Machine-learning estimates, not calculations

According to ML-predicted r2SCAN, the -2 state of As-site Si with an adjacent As vacancy in GaAs (F-43m) (zinc-blende) has a migration enthalpy of 2.75 eV. At the estimated HSE06 level, Sb on Zr's site next to interstitial Cr in monoclinic ZrO2 (P21/c) shows a binding energy (positive if they attract) (Sb_Zr(+1) + Cr_i(+2) → Sb_Zr–Cr_i(+3)) of -0.15 eV. At the ML-predicted HSE06 level, As on F moving with a neighbouring V_F [+1] in CaF2 (Fm-3m) (fluorite-type) shows a rate-limiting migration barrier of 1.81 eV. At the ML-HSE06 level, Mn on Ga's site next to Zn on Ga's site in wurtzite GaN (P63mc) shows a binding energy (positive if they attract) (Mn_Ga(+1) + Zn_Ga(-1) → Mn_Ga–Zn_Ga(0)) of 0.67 eV. At the ML-HSE06 level, a complex of a Br atom occupying a N site and C replacing a N atom in wurtzite AlN (P63mc) shows a binding energy at E_F = mid-gap of 1.24 eV. At the ML-r2SCAN level, C_i with charge -2 in ZnTe (zinc-blende) shows a migration enthalpy of 0.84 eV. According to surrogate r2SCAN, Be_i with charge 0 in SiO2 (α-quartz) has a migration barrier of 1.08 eV. According to ML-predicted HSE06, the Fe interstitial and Sn on the C sublattice on neighbouring sites in 4H-SiC (remark: shallow levels aren't counted) has a +2/+1 charge-state transition energy above the VBM of 0.79 eV. At the ML-HSE06 level, the +2 state of the Fe interstitial in rutile TiO2 shows a rate-limiting migration barrier of 1.25 eV. At the ML-estimated HSE06 level, Al on La's site next to Si on O's site in hexagonal La2O3 (remark: shallow levels aren't counted) shows a thermodynamic charge transition level (+4/+2) from the valence band of 2.87 eV. At the ML-HSE06 level, the first-neighbour pair formed by C substituting for Se and Ti at a site normally held by W in 2H-WSe2 (P63/mmc) (remark: shallow levels aren't counted) shows a ε(0/-1) referenced to the valence band edge of 0.23 eV. At the estimated HSE06 level, Ta on the Hf sublattice next to W on the Hf sublattice in baddeleyite-type HfO2 shows an energy lowering upon pairing, Ta_Hf(0) + W_Hf(0) → Ta_Hf–W_Hf(0) of 0.11 eV. At the ML-predicted HSE06 level, substitutional Ti on the Zn site adjacent to one Ga atom in place of a host Zn atom in crystalline InGaZnO4, with Ga and Zn ordered in rows shows a fixed-charge binding energy for Ga_Zn(+1) + Ti_Zn(+2) → Ga_Zn–Ti_Zn(+3) of -0.66 eV. At the surrogate r2SCAN level, Hf_int(0) in Ge (diamond-cubic) shows a hopping barrier for long-range diffusion of 1.76 eV. According to estimated HSE06, the Li_i defect and I occupying one O site on neighbouring sites in zircon, ZrSiO4 (remark: shallow levels aren't counted) has an energy of the +2/0 transition above the valence band top of 4.9 eV. According to estimated HSE06, Li on Al's site next to a vacancy of Al in θ-Al2O3 has a binding energy of the pair in charge state -3 of -0.39 eV. At the estimated HSE06 level, a Si interstitial beside Ag on the Si site in diamond cubic Si shows a binding energy for all-neutral constituents of 3.09 eV. According to estimated r2SCAN, interstitial As in charge state +5 in SrTiO3 (tetragonal) has an energy barrier for diffusion (excluding formation) of 1.81 eV. According to ML-estimated HSE06, the Ca_Sn-F_i complex in rutile SnO2 (remark: shallow levels aren't counted) has an energy of the 0/-1 transition above the valence band top of 1.02 eV. According to ML-estimated HSE06, Hf on interstitial sites in the 0 charge state in Si2N2O (orthorhombic) has a hopping barrier for long-range diffusion of 1.22 eV. According to ML-HSE06, a nearest-neighbor pair of a Fe interstitial and substitutional Lu on the Zn sublattice in wurtzite ZnO has an energy lowering upon pairing, Lu_Zn(+1) + Fe_i(+1) → Lu_Zn–Fe_i(+2) of -0.48 eV. At the ML-estimated r2SCAN level, the interstitial Au atom with charge +3 in YF3 (orthorhombic) shows a hopping barrier for long-range diffusion of 1.94 eV. According to ML-estimated r2SCAN, Mn in interstitial configuration [0] in BAs (F-43m) (zinc-blende) has a migration energy of 1.69 eV. According to ML-estimated HSE06, the first-neighbour pair formed by a single Ga atom replacing Sc and Ga substituting for Sc in bixbyite Sc2O3 has a binding energy of the +1 complex of 0.25 eV. At the ML-HSE06 level, a Co interstitial beside interstitial Co in bulk 2H-WS2 shows a binding energy (positive if they attract) (between neutral defects) of 0.34 eV. At the surrogate HSE06 level, Cu at a Ga site next to a Fe_Ga substitution in β-Ga2O3 (remark: shallow levels aren't counted) shows a 0/-1 ionization level above the VBM of 1.74 eV. At the estimated r2SCAN level, the B_Ti–V_Ti complex in hcp Ti shows a hopping barrier for long-range diffusion of 1.18 eV. According to surrogate HSE06, arsenic hopping via vacancies in C (Fd-3m) (diamond-cubic, on C's site, paired with a vacancy of C, charge -1) has a hopping barrier for long-range diffusion of 8.42 eV. According to surrogate HSE06, interstitial C next to interstitial Cu in wurtzite BeO (remark: shallow levels aren't counted) has a -1/-3 transition level relative to the CBM (downward) of 0.8 eV. According to estimated HSE06, the B_Ga substitutional defect as a nearest neighbour of one N atom in place of a host As atom in CuAu-type InGaAs2 (an ordered alloy) has a pair binding energy for a Fermi level at the conduction band's bottom of -0.35 eV. According to ML-HSE06, a nearest-neighbor pair of a vacant germanium site and sulfur in place of one oxygen atom in hexagonal GeO2 has a binding energy, neutral complex from neutral partners of 4.75 eV. At the estimated HSE06 level, Si interstitial in charge state +4 in SnO (P4/nmm) (tetragonal) shows a diffusion barrier of 1.51 eV.